formula; space group; system; theory; remark; result
Cu2InAlO4; P-3m1; Cu on In's site, in the growth that favours it most; ML-r2SCAN with HSE06 band edges; further charges may be stable; formation energy with Fermi level in mid gap 0.05 eV
amorphous Ni60N26B14; -; -; ML-DFT (r2SCAN); a learned potential made the glass; density 6.91 g/cm³
Fm-3m RbF(100) on Fddd Ag2SeO4(001); -; -; ML-r2SCAN+rVV10; this method failed a lab check; work of separation 0.45 J/m²
ZrC(100)/BiOI monolayer junction; -; -; ML-r2SCAN+rVV10; -; unrelaxed work of separation 0.38 J/m²
ZnTiS3O12; R3c; -; ML-DFT (r2SCAN); -; hole mass 7.2 m_e
Fm-3m TaC(100) on I41/amd ThCl4(101); -; -; ML-r2SCAN+rVV10; this method failed a lab check; work of separation 0.50 J/m²
SrMn5P3; Cmcm; -; ML-DFT (r2SCAN); -; estimated band gap 0.00 eV
amorphous Zn81N8H11 (ρ = 2.381 g/cm³); -; -; ML-r2SCAN+rVV10; a learned potential made the glass; Young's modulus 99 GPa